| Compound | Space group | Case | Theory | Remark | Result |
|---|---|---|---|---|---|
| non-crystalline Ta0.66Mg0.34O1.99 | - | - | ML-r2SCAN meta-GGA | a learned potential made the glass | static dielectric constant 16 |
| CaSc2Te4 | P2/m, No. 10 | (001) slab | ML-r2SCAN meta-GGA | - | ionization potential 3.3 eV |
| LaMg3Al8 | P3m1, No. 156 | - | ML-r2SCAN meta-GGA | - | resistivity at 300 K 25 μΩ cm |
| Zr(0001) contact to 1L SnS2 | - | - | ML-r2SCAN+rVV10 with HSE06 band edges | this method failed a lab check | electron barrier 1.1 eV |
| ZnSnP2 | I-42d, No. 122 | (001) slab, from the bulk band edges | ML-r2SCAN meta-GGA | - | ionization potential 5.4 eV |
| HfThCu2S6 | P31m | - | ML-r2SCAN+rVV10 | - | estimated band gap 0.0 eV |
| C14H11Cl2N | P21, No. 4 | - | ML-r2SCAN+rVV10 | - | hole mass 8 m_e |
| non-crystalline yttrium silicon lanthanum oxynitride (Y0.55Si0.34La0.11O0.96N0.473) | - | - | an ML model of a learned potential | - | density 4.7 g/cm³ |
| Ni5GeB2 | I4/mcm | (001) surface | ML-BEEF-vdW, on RPBE's structures | - | adsorption energy of H by BEEF-vdW -0.2 eV |
| amorphous As19Si8S73 | - | - | ML-r2SCAN+D3 | a learned potential made the glass | estimated gap without tail states 2.3 eV |
| CaScO(BO3) | Pnma | (210) surface, from the bulk band edges | ML-HSE06 hybrid DFT | - | ionization potential 6.8 eV |
| Ti3Ir5B2 | P4/mbm, No. 127 | - | ML-r2SCAN meta-GGA | - | formation energy -0.8 eV/atom |
| P-3m1 MgBr2(0001) on F-43m TiCoSb(100) | - | - | ML-r2SCAN+rVV10 with HSE06 band edges | - | valence offset (film less substrate) -4.2 eV |
| TaRu/AlGaN2(0001) interface | - | - | ML-r2SCAN meta-GGA | - | interface energy 1.1 J/m² |
| YGa3CuSn2Rh5 | Amm2, No. 38 | - | ML-r2SCAN meta-GGA | - | shear modulus 62 GPa |
| Tl2NaZrO6 | P21/c, No. 14 | - | ML-r2SCAN meta-GGA | - | formation energy -1.7 eV/atom |
| K3Cd2SbO6 | C2/m, No. 12 | (110) slab | ML-r2SCAN meta-GGA | - | surface energy 0.7 J/m2 |
| non-crystalline Se0.64Ge0.23Te0.13 | - | - | ML-r2SCAN+D3 | a learned potential made the glass | formation energy -0.1 eV/atom |
| GaAsW3O13 | Pmma | - | ML-r2SCAN meta-GGA | - | electron effective mass 0.6 m_e |
| HfScNb8Pt5 | Pmc21, No. 26 | - | ML-r2SCAN meta-GGA | - | resistivity at 300 K 85 μΩ cm |
| KBiTiO4 | P21/c | - | ML-r2SCAN+rVV10 | - | estimated band gap 3.5 eV |
| AlTe6Mo5 | P31m, No. 157 | - | ML-r2SCAN+rVV10 | - | formation energy -0.2 eV/atom |
| R-3m Sb2Te3(0001)/R-3m Bi2Te3(0001) heterojunction, lattice match 2 | - | - | ML-r2SCAN+rVV10 with HSE06 band edges | - | valence offset (film less substrate) 0.6 eV |
| SrNb2O6 | P-31m | - | ML-r2SCAN meta-GGA | without LO-TO splitting | highest zone-center phonon 740 cm-1 |